Surrogate-model predictions

ML-estimated r²SCAN+rVV10 predicts that Pa-3 PdSb2(111) on P4/mmm CoPt(101) has a work of interfacial separation of 2.48 J m⁻².